Surrogate-model predictions

According to surrogate HSE06, substitutional Li on the Hf site next to the Ca-on-Hf substitution in monoclinic HfO2 (remark: shallow levels aren't counted) has a E(0/-1) − E_VBM of 1.04 eV.